Estimated by a model fitted to DFT

| formula | theory | work per unit area to separate the interface into two free surfaces [J/m²] |
|---|---|---|
| Nb<sub>5</sub>B<sub>6</sub> (010) on top of Nb (110) | estimated r2SCAN+rVV10 | 4.3 |
| PrOI (001) on top of RuSe<sub>2</sub> (100) | estimated r2SCAN+rVV10 | 0.6 |